Estimated by a model fitted to DFT

| compound | theory | remark | result |
|---|---|---|---|
| Ga(010) on B-terminated NbB2(0001) | estimated r²SCAN+rVV10 | this method has passed no lab check, and failed one on pairs that react | interfacial cleavage energy 2.42 J m⁻² |
| film of Fm-3m CoSi2(111) on Fm-3m Yb(111) | estimated r²SCAN+rVV10 | - | work of separation (WoS) 3.28 J m⁻² |
| I4/mcm Zr2Ni(101) on R-3m CdCN2(01-12) | estimated r²SCAN+rVV10 | this method failed a lab check: work of separation | work of separation (WoS) 2.15 J m⁻² |
| F-43m GaAs(110) on F-43m ZnS(100) | estimated r²SCAN+rVV10 | - | work of separation (WoS) 0.51 J m⁻² |
| film of Fm-3m InTe(100) on P6_3mc MoN(10-10) | estimated r²SCAN+rVV10 | - | work of separation (WoS) 1.29 J m⁻² |
| film of P4_2/mnm Ti2N(111) on P6_3/mmc Os(10-10) | estimated r²SCAN+rVV10 | - | work of separation (WoS) 5.68 J m⁻² |
| P21/m MoTe2(001) on P4/mbm Hf3Si2(110) | estimated r²SCAN+rVV10 | - | work of separation (WoS) 2.17 J m⁻² |
| film of Cmc2_1 Zn2PN3(100) on Pnna BiTaO4(010) | estimated r²SCAN+rVV10 | - | work of separation (WoS) 1.13 J m⁻² |